| Crystal | Symmetry | Functional | Shear modulus G [GPa] |
|---|---|---|---|
| Co<sub>6</sub>AlGe | No. 123 | ML-DFT (r2SCAN) | 92 |
| Ca3GaN3 | P21/c | ML-DFT (r2SCAN) | 53 |
| Ge<sub>5</sub>TeO<sub>4</sub> | No. 160 | ML-r²SCAN+rVV10 | 16.8 |
| La<sub>5</sub>Si<sub>4</sub> | No. 92 | ML-DFT (r2SCAN) | 29.5 |
| AgMnGeSe<sub>4</sub> | No. 74 | ML-DFT (r2SCAN) | 16.7 |
| Cr6FeGe2 | P-62m | ML-DFT (r2SCAN) | 72 |
| Ni2TaSb | Pmma | ML-r²SCAN+rVV10 | 39.7 |
| TiPdZn | No. 164 | ML-DFT (r2SCAN) | 40.8 |
| KNb<sub>13</sub>O<sub>33</sub> | No. 1 | ML-DFT (r2SCAN) | 57 |
| LaB3O6 | Pca21 | ML-DFT (r2SCAN) | 110 |
| SrPt<sub>2</sub>Tl<sub>2</sub> | No. 139 | ML-DFT (r2SCAN) | 17.0 |
| Cs<sub>2</sub>ZnGeTe<sub>4</sub> | No. 5 | ML-r²SCAN+rVV10 | 6.5 |